Machine-learning estimates, not calculations

P6/mmm LaCu2 (10-10) on an Immm RbO (001) substrate; ML-r2SCAN+rVV10 (remark: this method failed a lab check: work of separation); work of separation 0.45 J/m²
P6_3/mmc Ta3AlC2 (0001) on an I4/mmm La2O2Te (103) substrate; ML-r2SCAN+rVV10 (remark: this method failed a lab check: work of separation); work of separation 1.72 J/m²
P-6m2 NbN (10-11) on a P-3m1 SnS2 (0001) substrate; ML-r2SCAN+rVV10 (remark: this method failed a lab check: work of separation); work of separation 2.91 J/m²
Im-3m Cr (111) on a Fm-3m Ir (111) substrate; ML-r2SCAN+rVV10; work of separation 5.16 J/m²
Pnma Ru4Si3 (001) on a P6/mmm AlB2 (0001) substrate; ML-r2SCAN+rVV10; work of separation 4.05 J/m²
I4_1md TaAs (001) on a P6_3/mmc ScAl3C3 (10-10) substrate; ML-r2SCAN+rVV10 (remark: this method failed a lab check: work of separation); work of separation 2.86 J/m²
P4_2/mnm IrO2 (110) on an I4_1/amd Sn (110) substrate; ML-r2SCAN+rVV10; work of separation 2.16 J/m²
C2/m As2Te3 (100) on a R-3m CdCl2 (0001) substrate; ML-r2SCAN+rVV10; work of separation 0.15 J/m²
W(110) on Ta-ended TaN(0001) (ε-TaN structure); ML-r2SCAN+rVV10 (remark: this method has passed no lab check, and failed one on pairs that react); work of separation 6.33 J/m²
C2/m Pt3Si (11-1) on a Fm-3m Mg2Sn (111) substrate; ML-r2SCAN+rVV10 (remark: this method failed a lab check: work of separation); work of separation 2.15 J/m²
Fm-3m Fe3Al (100) on a Fm-3m HoAs (100) substrate; ML-r2SCAN+rVV10; work of separation 2.79 J/m²
film of TiAl (101) on V-terminated VB2 (0001) (aluminium diboride type); ML-r2SCAN+rVV10 (remark: this method has passed no lab check, and failed one on pairs that react); work of separation 4.55 J/m²
C2/m TaSb2 (001) on an I-42d SiO2 (110) substrate; ML-r2SCAN+rVV10 (remark: this method failed a lab check: work of separation); work of separation 2 J/m²
Pnma Cr3C2(001) on Fm-3m Rh(111); ML-r2SCAN+rVV10; work of separation 5.3 J/m²
Pm-3m LaCd (100) on a F-43m GaAs (100) substrate; ML-r2SCAN+rVV10 (remark: this method failed a lab check: work of separation); work of separation 3.32 J/m²
Pm-3m TmAu(110) on Fm-3m SrSe(100); ML-r2SCAN+rVV10 (remark: this method failed a lab check: work of separation); work of separation 0.85 J/m²
P6_3/mmc Pt2Si3 (0001) on a Fm-3m BaSe (100) substrate; ML-r2SCAN+rVV10 (remark: this method failed a lab check: work of separation); work of separation 1.05 J/m²
Fd-3m LaNi2 (111) on a P6_222 TaGe2 (0001) substrate; ML-r2SCAN+rVV10; work of separation 2.71 J/m²
Pm-3n Nb3Ge(100) on Ia-3 Sc2O3(100); ML-r2SCAN+rVV10 (remark: this method failed a lab check: work of separation); work of separation 1.94 J/m²
Pbcn W2C (010) on a Pnnm RuAs2 (001) substrate; ML-r2SCAN+rVV10 (remark: this method failed a lab check: work of separation); work of separation 3.55 J/m²
Fm-3m NiSi2 (111) on a P6_3/mmc Pt2B (0001) substrate; ML-r2SCAN+rVV10; work of separation 3.42 J/m²
film of Rh (111) on SrMoO4 (001) (scheelite type); ML-r2SCAN+rVV10 (remark: this method failed a lab check: a work of adhesion's change between two substrates); work of separation 0.95 J/m²
P4/nmm HfSiS (001) on a P4/mmm TaRu (110) substrate; ML-r2SCAN+rVV10; work of separation 1.91 J/m²
P-3m1 Sb2Te (0001) on a P-6m2 TaN (11-20) substrate; ML-r2SCAN+rVV10; work of separation 1.82 J/m²